The following values are all machine-learning estimates of the named functional's results, rather than calculations or measurements. Some random noise has been added.

Within the estimated r²SCAN approximation, the relaxed work of separation (cost per unit area of detaching the film, with the impurity on the more favourable face) for the In(101)/MoSi-terminated Mo₃Si(001) interface with H impurities at 6.7e14 cm⁻² (remark: not checked against measurements) takes the value 0.87 J m⁻².
The estimated HSE binding energy (positive if they attract) (between neutral defects) for Sn on Ge's site next to interstitial O in diamond-cubic Ge (Fd-3m) is 0.56 eV.
With the estimated r²SCAN functional, the work of separation (relaxed, with the impurity staying on whichever surface gives the lower energy) for a film of Ir(111) on Nb₂O₅(110) with 5.4 atoms/nm² of S at the interface (remark: not checked against measurements) works out to about 0.02 J m⁻².
For a system consisting of the Ni–As complex (Ni_i–As_N) in h-BN, the estimated HSE binding energy (positive if they attract) (between neutral defects) is 1.3 eV.
Method: estimated r²SCAN; property: relaxed separation energy per unit area; structure: Ni(001) on MgTiO₃(101̄4) with N at a dose of 1.2e15 cm^-2 between them (remark: not checked against measurements); value: 0.33 J m⁻².
For the E_bind (neutral pair from neutral constituents, energy cost of separating the pair) for interstitial Ag next to interstitial Nb in β-Ga2O3 (C2/m), the estimated HSE value is -0.6 eV.
At the estimated HSE level, the binding energy (positive if they attract) (between neutral defects) for O on Ge's site next to interstitial Nb in diamond-cubic Ge (Fd-3m) is 3.01 eV.
For the binding energy (positive if they attract) (between neutral defects) for the (Na$_\text{Ge}$–Ba$_\text{Ge}$) defect complex in zinc-blende GeSi (atomically ordered alloy), the estimated HSE value is 2.6 eV.
